ML-PBEsol+U gives Hf2NiO6 [P21212] a low-frequency dielectric constant of 24.7. ML-r2SCAN+U and HSE06 predicts that Fe2DySrO5 [Pmma] has a low-frequency dielectric constant of 23.3. ML-r2SCAN+U and HSE06 predicts that Ni7Sc8MgF40 [P-1] has a low-frequency dielectric constant of 6.8. ML-r²SCAN predicts that Ga3BeMg3Li3P8 [Fdd2] has a low-frequency dielectric constant of 15.3. ML-HSEsol predicts that ReRuGaAl2Si [C2] has a low-frequency dielectric constant of 43.4. ML-r2SCAN and HSE06 predicts that AuYCr4S8 [F-43m] has a low-frequency dielectric constant of 12.7. ML-r2SCAN and PBEsol predicts that TlSb3O9 [Pbca] has a low-frequency dielectric constant of 13.9. ML-r²SCAN predicts that Zn2GeO4 (zinc orthogermanate) [P63mc] has a low-frequency dielectric constant of 8.9. ML-r2SCAN+U+rVV10, with HSE06's ε∞ gives ZrNi3O5 [Pmma] a low-frequency dielectric constant of 15.7. ML-r2SCAN0 predicts that La2Sr3Si3O12 [Cm] has a low-frequency dielectric constant of 11.6. ML-r²SCAN gives Sc4Ba3O9 [R3] a low-frequency dielectric constant of 31.3. ML-r²SCAN gives mullite-type Bi2Ga4O9 a low-frequency dielectric constant of 15.2. ML-r2SCAN+U and HSE06 gives FeMoO4 (ferrous molybdate) [P-421m] a low-frequency dielectric constant of 56.1. ML-r²SCAN gives CaBe3CuTeO7 [P-1] a low-frequency dielectric constant of 11.0. ML-r²SCAN gives C8H8N2S2 [P21/c] a low-frequency dielectric constant of 4.30. ML-HSE gives Be2Mg3O2As2 [R-3m] a low-frequency dielectric constant of 15.9. ML-r2SCAN+U+rVV10, with HSE06's ε∞ gives V3AlSb4O16 [C2/c] a low-frequency dielectric constant of 16.8. ML-r2SCAN+U and HSE06 predicts that SrNiFeP2O8 [P-1] has a low-frequency dielectric constant of 9.2. ML-r2SCAN+U and HSE06 gives ZnNiF4 [I41md] a low-frequency dielectric constant of 5.98. ML-HSE gives CdZrO3 [P-1] a low-frequency dielectric constant of 16.9. ML-r²SCAN gives Co2BiYSe5 [Cmcm] a low-frequency dielectric constant of 38.1. ML-r2SCAN and r2SCAN+rVV10 predicts that Sb2OS2 [P-1] has a low-frequency dielectric constant of 27.7. ML-HSE gives HfSrP2O8 [C2/c] a low-frequency dielectric constant of 9.8. ML-r²SCAN gives Gd2Ba4NaB8Se18IBr2 [P42nm] a low-frequency dielectric constant of 10.1. ML-r2SCANh gives Rb7Tl7AgRhO16 [Cmce] a low-frequency dielectric constant of 14.7. ML-r2SCAN+U, with HSE06's ε∞ predicts that Mg2PdO4 [I41/amd] has a low-frequency dielectric constant of 9.1. ML-r2SCANh predicts that Al2InN3 [Cm] has a low-frequency dielectric constant of 9.2. ML-r²SCAN predicts that Ra3Ac3ICl2O6 [P-1] has a low-frequency dielectric constant of 15.7. ML-r²SCAN gives Rb2Sn(OH)6 (rubidium hexahydroxostannate(IV)) [R-3] a low-frequency dielectric constant of 6.55. ML-r2SCAN+U gives Mo2Ta2O11 [P-1] a low-frequency dielectric constant of 33.7. ML-r²SCAN gives W3Nb2HfMgCs2O18 [P1] a low-frequency dielectric constant of 24.6. ML-HSEsol predicts that In3AuPt2Zr3Li2 [I-4m2] has a low-frequency dielectric constant of 24.0.